These calculated values have been blurred a little, so none is exact.

Within the approximate hybrid DFT (HSE06) approximation, the binding energy (positive if they attract) (between neutral defects) for a N-on-O substitution complexed with a Si-on-Y substitution (N_O–Si_Y) in cubic yttrium oxide (Ia3̄) takes the value 3.39 eV.
Estimated electron barrier from the first layer into the second for the interface of HgMgS (Hg fraction 0.375) with Hg₀.₆₂₅Zn₀.₂₅Mg₀.₁₂₅S, (001) orientation, at the in-plane lattice constant of GaAs (approximate HSE06 + spin-orbit coupling): about -0.7 eV.
Entry for the ScGe/3C-SiC(001) metal-semiconductor junction (remark: this method failed its lab check): approximate r2SCAN with HSE06 band edges electron barrier = 0.50 eV.
Modelling N incorporated on the P sublattice at the In₀.₅Al₀.₅P-on-In₀.₅Ga₀.₅P(001) interface (2D concentration of 1.55×10¹⁴ atoms per cm²) with approximate hybrid DFT (HSE06), one finds that the segregation energy (from the interior of In0.5Ga0.5P) is -0.52 eV.
Approximate hybrid DFT (HSE06) | C on O's site next to S on O's site in α-quartz SiO2 (P3221) | binding energy (positive if they attract) (between neutral defects) | 0.9 eV
Checked the approximate r2SCAN with HSE06 band edges hole barrier for SrGe on SiGe(110) and got 0.11 eV.
The hole barrier that approximate r2SCAN+rVV10 with HSE06 band edges assigns to an AuSn(0001)/BiI₃(0001) stack (remark: this method failed a lab check: a barrier's change between two metals on one substrate) is 2.8 eV.
We report the approximate hybrid DFT (HSE06) top of the highest hop in which the guest moves for migration of the Zr_Al–V_Al pair in aluminum arsenide (q=-2) as about 0.5 eV.
In the approximate r2SCAN+rVV10 with HSE06 band edges description of the 2D heterostructure Mo₀.₂₅W₀.₇₅Te₂/PtSe₂, the electron barrier from the lower sheet into the upper is -0.10 eV.
We report the approximate hybrid DFT (HSE06) segregation energy (from the interior of Si) for the Li interstitial at the interface between Si₀.₅Ge₀.₅ and the Si(001) substrate (2D concentration of 1.69×10¹⁴ atoms per cm²) (remark: the alloy is an ordered stand-in) as about -0.05 eV.
For substitutional Ge complexed with the H interstitial (Ge_Si–Hᵢ) in silicon, the binding energy (positive if they attract) (between neutral defects) expected from approximate hybrid DFT (HSE06) is about 0.4 eV.
The approximate HSE06 + spin-orbit coupling electron barrier from the first layer into the second for the interface of AlGaSb (Al fraction 0.5) with In₀.₈₇₅Al₀.₁₂₅As₀.₉₃₇₅Sb₀.₀₆₂₅, (001) orientation, at the in-plane lattice constant of InAs is -1.31 eV.
